Estimates, from a fitted model

Each compound, then its ML-estimated electron affinity [eV]
Li2FeO2 = 1.76
CuPS2 = 3.89
Ar0.94Hg0.06 = 0.85
MoCl6 = 5.54
InH3N2 = 3.46
SmCu3S6 = 4.05
Tb2Zn3O6 = 3.10
Zn0.86Sn1.14N2 = 4.63
Cs0.98K0.02Os = 1.80
Zn2.85Mg0.15P2 = 3.58
K3HoSb2 = 1.72
ordered AlSb0.25P0.75 = 4.28